Throughout this document, values are a machine-learned model's estimates of what the named functional would produce, not calculations or measurements. Some random noise has been added.

The pair binding energy for neutral pair from neutral constituents (energy released on pairing) that surrogate HSE assigns to the lithium-iron pair (Li_i–Fe_Si) in zincblende SiC is about 2.31 eV.
The entry for the Al(111)-on-Ti-terminated aluminium diboride-type TiB2(0001) interface carrying an amount of O equivalent to 1/3 ML (remark: this method has passed no lab check, and failed one on pairs that react) records the surrogate r2SCAN+rVV10 separation energy per unit area (after relaxation, impurity kept on the side that minimizes the energy) as 2.51 J/m².
The predicted work of separation after relaxation for the Sn(100)/anti-anatase-type Mo2N(101) interface after the addition of 7.9 atoms of Al per square nanometre (remark: not checked against measurements), using surrogate r²SCAN, is 1.20 J/m².
When La(111)/Al-terminated 312 MAX-type Ti3AlC2(0001) with H at a dose of 1.1e15 cm^-2 between film and substrate (remark: not checked against measurements) is treated with surrogate r²SCAN, the relaxed work of adhesion is about 1.7 J/m².
We report the surrogate r²SCAN relaxed separation work (lower of the values for leaving the impurity on the film or on the substrate) for Rh(111) in contact with Si-terminated X1 oxyorthosilicate-type La2SiO5(010) across an interface containing 8.1 B atoms per square nanometre (remark: not checked against measurements) as 1.3 J/m².
We report the surrogate HSE E_b for neutral defects (isolated defects minus complex) for the Cu–Y complex (Cu_Sc–Y_Sc) in cubic scandium(III) oxide as 0.6 eV.
When the C–vacancy complex (C$_{La}$–V$_{La}$) in A-La$_{2}$O$_{3}$ is treated with surrogate HSE, the pair binding energy (positive means attraction) for neutral defects is 4.20 eV.
Density functional theory with surrogate HSE puts the pairing energy (neutral defects, positive = bound) for the complex formed by substitutional indium on the germanium site and substitutional manganese on the silicon site (In<sub>Ge</sub>–Mn<sub>Si</sub>) in zinc blende SiGe (F-43m, ordered alloy) at 0.20 eV.
Method: surrogate HSE; property: binding energy E_b for neutral defects (energy released on pairing); structure: Sc on Ge's site next to interstitial Ru in zinc-blende SiGe (F-43m, an ordered alloy); value: 2.38 eV.
With exchange and correlation described by surrogate r²SCAN, the segregation energy (best interface site versus semiconductor bulk, negative values favour pile-up) for TaB2 (AlB2 type) on Si(100) with C on a host lattice site at the interface (remark: an idealized interface) is -0.2 eV.
The surrogate r2SCAN+rVV10 data give the work of separation after relaxation for an overlayer of Al3Sc(111) on B-terminated aluminium diboride-type VB2(0001) with O at a dose of 2.6e14 cm^-2 at the buried interface (remark: this method has passed no lab check, and failed one on pairs that react) as about 3.0 J/m².
For the pairing energy (positive = bound) for neutral pair from neutral constituents for the W_Zn-S_i associate in ZnSe, the surrogate HSE value is about 3.4 eV.
For Cu(001) deposited over 5.6 atoms of H per square nanometre on ZrO2(-111) (baddeleyite type) (remark: not checked against measurements), the surrogate r²SCAN impurity-modified work of separation is 0.7 J/m².
With the surrogate HSE functional, the Eb for neutral pair from neutral constituents (> 0 is attractive) for an In–Al defect pair (In_Ge–Al_Si) in zinc-blende SiGe (F-43m, modeled as an ordered alloy) works out to 0.41 eV.
In this work, the E_bind for neutral pair from neutral constituents (positive = bound) for the complex formed by Bi substituting for N and H substituting for N in beta-Si₃N₄ at the surrogate HSE level is 1.71 eV.
